Machine-learning estimates, not calculations

crystal, symmetry, case, theory, result
SiC, -, "W atom at an interstitial site, q = +3, 4H", ML-estimated r2SCAN, long-range migration barrier 2.4 eV
GaSb, F-43m, "diffusing Se interstitials carrying total charge 0, zinc-blende", ML-HSE06, hopping barrier for long-range diffusion 0.94 eV